Estimated by a model fitted to DFT

When the nearest-neighbour configuration of Mo on the Al sublattice and Re on the Al sublattice in θ-Al2O3 is calculated with estimated HSE06, the binding energy with the Fermi level at the valence band's top is -2.74 eV.
When Cl at a site normally held by C and substitutional Ga on the C site side by side in 4H-SiC is calculated with estimated HSE06, the energy lowering upon pairing, Cl_C(+1) + Ga_C(-1) → Cl_C–Ga_C(0) is 0.81 eV.
We ran estimated HSE06 on C at a site normally held by Zr and one Ca atom in place of a host Si atom on neighbouring sites in zircon, ZrSiO4 and found that its binding energy (attraction positive) for C_Zr(-2) + Ca_Si(-2) → C_Zr–Ca_Si(-4) is 0.06 eV.
When one C atom in place of a host W atom in the first coordination shell of one F atom in an interstitial position in 2H-WS2 is calculated with surrogate HSE06 (remark: shallow levels aren't counted), the transition level for -1/-2 relative to the VBM is 1.1 eV.
When a complex of an iodine atom occupying an oxygen site and nitrogen in place of one oxygen atom in α-quartz SiO2 in P3221 is calculated with ML-estimated HSE06 (remark: shallow levels aren't counted), the CBM-referenced depth of ε(0/-1) is 0.57 eV.
We ran estimated r2SCAN on Mn_int [+2] in HfO2 in Pca21 (polar orthorhombic) and found that its diffusion barrier is 2.71 eV.
We ran estimated HSE06 on an interstitial Mn atom directly beside an extra Li atom between lattice sites in quartz-type GeO2 and found that its energy lowering upon pairing, Li_i(+1) + Mn_i(+1) → Li_i–Mn_i(+2) is -0.45 eV.
We ran estimated HSE06 on a complex of a single O interstitial and an interstitial K atom at nearest-neighbour separation in 2H-MoS2 in P63/mmc and found that its binding energy (positive if they attract) (between neutral defects) is 0.24 eV.
When substitutional Ca on the Mg sublattice next to I at an O site in MgO in Fm-3m is calculated with ML-HSE06, the complex binding energy, Ca_Mg(0) + I_O(-1) → Ca_Mg–I_O(-1) is 0.41 eV.
When the Sn_Ga-Ta_Ga pair in β-Ga2O3 in C2/m is calculated with surrogate HSE06, the energy released by the reaction Sn_Ga(+1) + Ta_Ga(+2) → Sn_Ga–Ta_Ga(+3) is -0.68 eV.
We ran surrogate HSE06 on Si on N's site next to interstitial Mn in wurtzite GaN in P63mc and found that its binding energy (positive if they attract) (Si_N(-1) + Mn_i(0) → Si_N–Mn_i(-1)) is 0.49 eV.
We ran ML-estimated HSE06 on the 1NN complex of the Si vacancy with a single Sn atom replacing Si in β-Si3N4 in P63/m (remark: shallow levels aren't counted) and found that its location of ε(0/-1) above the valence band edge is 1.31 eV.
We ran ML-predicted HSE06 on Bi replacing a Ge atom next to a Li_i interstitial in alpha-Ge and found that its binding energy (positive if they attract) (Bi_Ge(+1) + Li_i(+1) → Bi_Ge–Li_i(+2)) is -0.28 eV.
When a S_Si substitution next to a Fe_i interstitial in diamond cubic Si in Fd-3m is calculated with surrogate HSE06 (remark: shallow levels aren't counted), the +1/0 level below the conduction band minimum is 0.46 eV.
We ran ML-HSE06 on indium at a tungsten site next to oxygen on the selenium site in 2H-WSe2 in P63/mmc and found that its binding energy for E_F pinned at the conduction band's bottom is 0.4 eV.
When an In_Zn substitution paired with a Zn_i interstitial in wurtzite ZnO is calculated with ML-estimated HSE06 (remark: shallow levels aren't counted), the thermodynamic charge transition level (+3/+1) from the valence band is 2.22 eV.
We ran ML-predicted HSE06 on a complex of antimony on the gallium site and silicon at an arsenic site in ZB GaAs and found that its binding energy of the +1 complex is 0.92 eV.
We ran estimated HSE06 on a Ni interstitial beside Ga on the Sn site in rutile SnO2 in P42/mnm (remark: shallow levels aren't counted) and found that its +1/0 level below the conduction band minimum is 0.41 eV.
We ran estimated HSE06 on the In_Zr-Sr_Zr complex in monoclinic ZrO2 and found that its binding energy (Fermi level at the conduction band's bottom) is -0.23 eV.
When an O atom occupying a N site beside a Mn_Al substitution in wurtzite AlN is calculated with ML-estimated HSE06, the binding energy, neutral complex from neutral partners is 4.12 eV.
When the Si vacancy next to one Mg atom in place of a host Hf atom in HfSiO4 in I41/amd is calculated with surrogate HSE06, the binding energy (positive if they attract) (Mg_Hf(0) + v_Si(0) → Mg_Hf–v_Si(0)) is 1.5 eV.
When diffusing Cu interstitials with charge +2 in CdTe in F-43m (zinc-blende) is calculated with surrogate r2SCAN, the rate-limiting migration barrier is 0.42 eV.
When substitutional iron on the indium sublattice beside cadmium substituting for zinc in InGaZnO4 in P2/m (an ordered alloy) is calculated with estimated HSE06, the binding energy (positive if they attract) (Cd_Zn(0) + Fe_In(0) → Cd_Zn–Fe_In(0)) is 0.05 eV.
When a complex of a Ca atom occupying an Y site and Fe on the Y site in C-type Y2O3 is calculated with ML-HSE06, the reaction energy gain for Ca_Y(0) + Fe_Y(+2) → Ca_Y–Fe_Y(+2) is 0.45 eV.